AgZn2GaSe4 (Pmn21), at T = 300 K; ML-r2SCAN+rVV10; lattice thermal conductivity κ_pure of isotopically pure material 2.61 W/(m K)
Cmce BaB2Se6(001) on Fm-3m PbS(100); ML-r2SCAN+rVV10 with HSE06 band edges; valence band step from PbS to BaB2Se6 -1.54 eV
AlMoN (P4/nmm); ML-r²SCAN; room-temperature resistivity 21.9 μΩ cm
carbon (P63/mmc), dilute substitutional N atom (NC); ML-r2SCAN+rVV10; E_sol relative to the pure solute element 1.02 eV